Surrogate-model predictions for possibly hypothetical materials (not simulated directly).

Crystal	Symmetry	Theory	net magnetization [μB/atom]
orthorhombic Cd$_3$BeS$_4$	Pmn2$_1$, #31	ML-r²SCAN	0.000